These calculated values have been blurred a little, so none is exact

compound  symmetry  case  method  remark  result
hexagonal boron nitride  -  S_i diffusion, net charge 0  approximate HSE06  -  migration barrier (within the (0 0 1) plane) 0.29 eV
rhombohedral lithium tantalate  -  Co_i diffusion, singly positive, unpaired electrons: 2  approximate r2SCAN  -  migration barrier (within the (0 0 1) plane) 0.95 eV
zinc selenide  -  Fe_i diffusion, doubly positive, unpaired electrons: 4  approximate r2SCAN  -  migration barrier (in all three dimensions) 0.59 eV
ordered Hf0.5Zr0.5O2  Pc, No. 7  pair made of a nitrogen dopant on an oxygen site and a strontium dopant on a hafnium site, an ordered alloy  approximate HSE06  -  binding energy (positive if they attract) (N_O(+4) + Sr_Hf(-2) → N_O–Sr_Hf(+2)) 2.13 eV
4H-SiC  P63mc  C on Si's site next to interstitial O  approximate HSE06  C_Si–O_i(+3) can rearrange into a lower defect; the host may rearrange around C_Si–O_i(+3); C_Si–O_i(+1) can rearrange into a lower defect; C_Si–O_i can rearrange into a lower defect  transition level below conduction band (+3/+1) 2.75 eV
ZrO2  P21/c  Ti migration by the vacancy mechanism, monoclinic, on Zr's site, paired with a vacancy of Zr, charge -4  approximate r2SCAN  -  migration barrier (along [0 0 1]) 2.37 eV
alpha-quartz silica  P3221, No. 154  pair made of a gallium dopant on a silicon site and a gallium dopant on a silicon site  approximate HSE06  -  binding energy (positive if they attract) (between neutral defects) 0.61 eV
fluorite-type calcium fluoride  -  diffusion of the Be_Ca-v_Ca complex, doubly negative  approximate HSE06  -  migration barrier (in all three dimensions) 1.71 eV
romarchite (tin monoxide)  -  pair made of an indium dopant on a tin site and a potassium dopant on a tin site  approximate HSE06  -  binding energy (positive if they attract) (between neutral defects) -0.03 eV
gallium arsenide  -  pair made of an arsenic-on-gallium antisite defect and a silicon dopant on a gallium site  approximate HSE06  -  binding energy (positive if they attract) (As_Ga(0) + Si_Ga(+1) → As_Ga–Si_Ga(+1)) 0.16 eV
beta-gallium(III) oxide  -  pair made of a germanium dopant on a gallium site and a sulfur dopant on an oxygen site  approximate HSE06  Ge_Ga–S_O(+5) may not be converged; the host may rearrange around Ge_Ga–S_O(+5)  transition level below conduction band (+5/+3) 3.69 eV
rhombohedral yttrium oxyfluoride  -  diffusion of the Sc_Y-v_Y complex, triply negative  approximate HSE06  -  migration barrier (within the (0 0 1) plane) 3.14 eV
beta-silicon nitride  -  pair made of a carbon dopant on a silicon site and a germanium dopant on a silicon site  approximate HSE06  -  binding energy (positive if they attract) (C_Si(0) + Ge_Si(0) → C_Si–Ge_Si(0)) 0.2 eV
wurtzite beryllium oxide  -  pair made of a missing beryllium atom and a hydrogen interstitial defect  approximate HSE06  -  binding energy (positive if they attract) (v_Be(-2) + H_i(-1) → v_Be–H_i(-3)) -0.88 eV
bixbyite indium(III) oxide  -  Br_i diffusion, singly negative  approximate r2SCAN  In r2SCAN a form with the displaced host atom further from the guest, or the host further rearranged, lies up to 0.3 eV below the lowest compact form  migration barrier (in all three dimensions) 1.85 eV
silicon  -  pair made of a substitutional bismuth atom and a silicon interstitial  approximate HSE06  -  binding energy (positive if they attract) (Bi_Si(+1) + Si_i(+2) → Bi_Si–Si_i(+3)) -0.44 eV